Values estimated by a neural network.

AgCuAl$_2$Se$_4$ [Immm, no. 71]; ML-r2SCAN+rVV10; largest phonon band gap: 54 1/cm
NiRu$_3$Bi$_8$ [P2/m, no. 10]; ML-DFT-r2SCAN; cohesive energy (E$_{coh}$): 3.5 eV per atom
LaZrAlSnAu$_2$ [Fm$\bar{3}$m, no. 225]; ML-DFT-r2SCAN; product of electrical resistivity ρ and carrier mean free path λ: 93 ×10⁻¹⁶ Ω m²
Cu2InGaTe4 [I-42m]; ML-DFT-HSE06; estimated minimum direct band gap with spin-orbit coupling: 0.7 eV